At the ML-HSE06 level, Al0.57Si0.27Mg0.16Ox glass (remark: a learned potential made the glass) shows a predicted energy gap including band tails of 5.31 eV.
At the ML-HSE06 level, As–Se–S glass (24 at.% As, 50 at.% Se and 26 at.% S) (remark: a learned potential made the glass) shows a predicted energy gap excluding band tails of 2.34 eV.
According to ML-r2SCAN+D3, amorphous As23Sb28S49 (remark: a learned potential made the glass) has a predicted energy gap excluding band tails of 1.68 eV.
At the ML-r2SCAN+D3 level, amorphous As55Sb9S36 (remark: a learned potential made the glass) shows a predicted energy gap excluding band tails of 1.57 eV.
At the ML-r2SCAN+D3 level, Si–As–S glass (7 at.% Si, 10 at.% As and 83 at.% S) (remark: a learned potential made the glass) shows a predicted energy gap excluding band tails of 2.43 eV.
According to ML-r²SCAN, amorphous Si65Al26Mg9 oxide (remark: a learned potential made the glass) has a predicted energy gap including band tails of 4.64 eV.
According to ML-r²SCAN, Si0.6Al0.27Y0.13Ox glass (remark: a learned potential made the glass) has a predicted energy gap including band tails of 4.68 eV.
At the ML-r²SCAN level, amorphous Sr36As33Sc31 oxide (remark: a learned potential made the glass) shows a predicted energy gap including band tails of 3.83 eV.
According to ML-HSE06, Ga–As–Te–Se glass (36 at.% Ga, 20 at.% As, 27 at.% Te and 17 at.% Se) (remark: a learned potential made the glass) has a predicted energy gap excluding band tails of 1.92 eV.
At the ML-HSE06 level, Si0.44Mg0.35Al0.21Ox glass (remark: a learned potential made the glass) shows a predicted energy gap including band tails of 5.38 eV.
According to ML-r2SCAN+D3, Ge–Te–S glass (37 at.% Ge, 52 at.% Te and 11 at.% S) (remark: a learned potential made the glass) has a predicted energy gap excluding band tails of 1.00 eV.
At the ML-r²SCAN level, Si-Ti-O-N glass (cation ratio Si:Ti = 84:16, N/(N+O) = 0.05) (remark: a learned potential made the glass) shows a predicted energy gap including band tails of 2.87 eV.
At the ML-r2SCAN+D3 level, Ga–Ge–Si glass (53 at.% Ga, 9 at.% Ge and 38 at.% Si) (remark: a learned potential made the glass) shows a predicted energy gap excluding band tails of 1.68 eV.
At the ML-HSE06 level, Si0.52Al0.32La0.16Ox glass (remark: a learned potential made the glass) shows a predicted energy gap including band tails of 5.64 eV.
At the ML-HSE06 level, amorphous Si88Ti12 oxynitride with 6% N (remark: a learned potential made the glass) shows a predicted energy gap including band tails of 4.05 eV.
At the ML-HSE06 level, Ga–Si–Sb–Se glass (9 at.% Ga, 3 at.% Si, 24 at.% Sb and 64 at.% Se) (remark: a learned potential made the glass) shows a predicted energy gap excluding band tails of 1.69 eV.
At the ML-HSE06 level, Ge0.72Y0.28Ox glass (remark: a learned potential made the glass) shows a predicted energy gap including band tails of 4.75 eV.
At the ML-HSE06 level, amorphous Si56Al30Y14 oxynitride with 24% N (remark: a learned potential made the glass) shows a predicted energy gap including band tails of 4.64 eV.
According to ML-r2SCAN+D3, Ge–As–Sb–Se glass (15 at.% Ge, 7 at.% As, 21 at.% Sb and 57 at.% Se) (remark: a learned potential made the glass) has a predicted energy gap excluding band tails of 1.59 eV.
According to ML-r2SCAN+D3, Ge–As–Sb–S glass (30 at.% Ge, 26 at.% As, 11 at.% Sb and 33 at.% S) (remark: a learned potential made the glass) has a predicted energy gap excluding band tails of 1.38 eV.
At the ML-HSE06 level, amorphous Y67As33 oxynitride with 24% N (remark: a learned potential made the glass) shows a predicted energy gap including band tails of 3.83 eV.
At the ML-r²SCAN level, amorphous Si86Y10Ti4 oxynitride with 15% N (remark: a learned potential made the glass) shows a predicted energy gap including band tails of 2.84 eV.
According to ML-HSE06, Sr0.51Si0.32Ta0.17Ox glass (remark: a learned potential made the glass) has a predicted energy gap including band tails of 5.19 eV.
At the ML-r²SCAN level, Sr-Si-Ti-O-N glass (cation ratio Sr:Si:Ti = 50:43:7, N/(N+O) = 0.15) (remark: a learned potential made the glass) shows a predicted energy gap including band tails of 3.08 eV.
According to ML-r²SCAN, amorphous Al54Si28Y18 oxide (remark: a learned potential made the glass) has a predicted energy gap including band tails of 4.45 eV.
At the ML-HSE06 level, amorphous Ge22Se78 (remark: a learned potential made the glass) shows a predicted energy gap excluding band tails of 2.39 eV.
According to ML-HSE06, As–Sb–Te glass (23 at.% As, 66 at.% Sb and 11 at.% Te) (remark: a learned potential made the glass) has a predicted energy gap excluding band tails of 1.20 eV.
According to ML-r²SCAN, amorphous Mg43Al42Si10Ti5 oxide (remark: a learned potential made the glass) has a predicted energy gap including band tails of 3.58 eV.
According to ML-r²SCAN, amorphous Ga80Ca20 oxide (remark: a learned potential made the glass) has a predicted energy gap including band tails of 3.28 eV.
At the ML-HSE06 level, As–Se glass (35 at.% As and 65 at.% Se) (remark: a learned potential made the glass) shows a predicted energy gap excluding band tails of 2.19 eV.
According to ML-HSE06, Ge–Si–Te glass (11 at.% Ge, 20 at.% Si and 69 at.% Te) (remark: a learned potential made the glass) has a predicted energy gap excluding band tails of 1.51 eV.
At the ML-HSE06 level, amorphous Ge34Si17Se49 (remark: a learned potential made the glass) shows a predicted energy gap excluding band tails of 1.94 eV.